ML-r2SCAN meta-GGA gives Al₂Pd₄SeSi (I-4m2, tetragonal) a second-order elastic constant C44 of 39.9 GPa.

ML-r2SCAN meta-GGA predicts that Ti₃MnC (P4/nmm, tetragonal) has a second-order elastic constant C44 of 81.3 GPa.

ML-r2SCAN+rVV10 predicts that CuGe2As3 (Cc) has a second-order elastic constant C44 of 49.5 GPa.

ML-r2SCAN+rVV10 gives C₈H₂₄As₆BiP₂RbS₁₂ (R-3, rhombohedral) a second-order elastic constant C44 of 10.0 GPa.

ML-r2SCAN meta-GGA predicts that Hf₂InSe (R3m, rhombohedral) has a second-order elastic constant C44 of 61.3 GPa.

ML-r2SCAN meta-GGA predicts that BaAl2 (Fd-3m) has a second-order elastic constant C44 of 34.3 GPa.

ML-r2SCAN+U predicts that MgFe₂(AsO₄)₃ (P-1, triclinic) has a second-order elastic constant C44 of 41.2 GPa.

ML-r2SCAN meta-GGA predicts that Sr₃La₄In₂Ga₃Ni₃ (C2/m, monoclinic) has a second-order elastic constant C44 of 26.3 GPa.

ML-r2SCAN meta-GGA predicts that CoPd₂Al₈ (C2/m, monoclinic) has a second-order elastic constant C44 of 70.5 GPa.

ML-r2SCAN+rVV10 gives La₄CdTe₇ (Cm, monoclinic) a second-order elastic constant C44 of 19.3 GPa.

ML-r2SCAN meta-GGA gives Ba₂Pd₆PtSb (C2/m, monoclinic) a second-order elastic constant C44 of 25.8 GPa.

ML-r2SCAN+rVV10 predicts that C₇H₁₁SbSi₄S (P-1, triclinic) has a second-order elastic constant C44 of 8.9 GPa.